Approximate values from a learned model for known or invented materials (not calculations).

Crystal	Space group	Functional	Valence-band spin splitting [meV]
KAsHP$_{3}$O$_{10}$	P$\bar{1}$, triclinic	ML-r2SCAN with spin–orbit coupling	0.00